Estimates, from a fitted model

Each compound, then its ML-estimated phonon thermal conductivity [W/(m K)]
Sn5Te2Se3 = 0.84
CaS0.0372Ru1.8228As2 = 4.76
CAlNi2 = 8.4
Gd(AgS)3 = 0.71
Yb0.94Fe4Sb10.863Si1.207 = 1.33
BaZnSb2 = 1.11
CoSi0.98Sn0.02 = 9.0
CePtIn3.81Zn0.19 = 1.80
K21V3CoP13 = 0.95
Sb3VS6 = 1.15
Hf6TbBi2 = 5.3
OsPdSb6 = 1.66
Ca2ZnSb2 = 1.38
BaAg2Te2 = 0.498
ScAgS2 (space group Fm-3m) = 1.48
Cu0.0099Ag0.0001Bi2Se3 = 0.97
Cs15Pb4 = 0.307
AgScTe2 = 0.76
GaFe0.9Ni1.1Pd = 4.79
NbRhTe4 = 4.66
ZrAgSb = 2.65
Cu1.96S0.95O0.05 = 1.10
YbCd2As2 = 2.41
HoMg2Pb2 = 3.07
GeSb2Se4 = 0.57